Output of a DFT surrogate (not first-principles results):

* amorphous Co37Si36K27 oxide: ML-r²SCAN with HSE06's shift (remark: a learned potential made the glass; this method failed a lab check) predicted Tauc gap 4.24 eV